Calculated results with some random noise added

Within approximate r2SCAN meta-GGA, zinc diffusing interstitially in Si (space group Fd-3m, #227) (diamond-cubic, charge state +2) is found to have a migration barrier (in all three dimensions) of 1.13 eV. A substitutional nitrogen impurity at the oxygen site neighboring a substitutional barium impurity at the hafnium site in monoclinic HfO2 was studied in approximate HSE06 hybrid DFT, where its binding energy (positive if they attract) (Ba_Hf(-2) + N_O(-1) → Ba_Hf–N_O(-3)) equals -1.18 eV.